Output of a DFT surrogate for real and hypothetical materials.

amorphous Fe43B18Ni25Hf14 was studied in ML-r2SCAN meta-GGA (remark: a learned potential made the glass; the modulus is about 15% above a fully relaxed glass's), where its elastic modulus (E) equals 146 GPa.
Within ML-G0W0 with spin-orbit coupling, CuCdGaS₃ [R3̄] is found to have a predicted band gap Eg of 1.17 eV.